{"compound": "yttrium aluminium garnet (Y₃Al₅O₁₂)", "space_group": "Ia-3d", "system": "(100) slab", "method": "ML-DFT-r2SCAN", "occupied surface-state energy relative to the VBM [eV]": 1.44}
{"compound": "K3TlO2", "space_group": "Pnma", "method": "ML-DFT-r2SCAN", "effective mass of the electron polaron [m_0]": 1.96}
{"compound": "CuZr₂S₄", "space_group": "Fd-3m", "method": "ML-r2SCAN+rVV10", "ferromagnetic stabilization energy relative to the lowest competing magnetic order [meV per magnetic atom]": 0}
{"compound": "zinc telluride (ZnTe)", "space_group": "Pnma", "system": "interstitial H", "method": "ML-r2SCAN, against HSE06's band edges", "trap depth of the deepest defect level, relative to the nearest band edge [eV]": 0.65}
{"compound": "Ti₂Co₂RhPtMg₂", "space_group": "P-4m2", "method": "ML-DFT-r2SCAN", "shear sound velocity [km s⁻¹]": 3.03}
{"compound": "TlCuMnS2", "space_group": "I-4m2", "method": "ML-DFT-r2SCAN", "electron eff. mass (ab plane) [m_0]": 0.49}
{"compound": "NaNi2Ge", "space_group": "R-3m", "method": "ML-DFT-r2SCAN", "D(EF) [per eV per atom]": 0.539}
{"compound": "Ir₃TiO₈", "space_group": "P-1", "method": "ML-DFT-r2SCAN", "ionic permittivity": 12.7}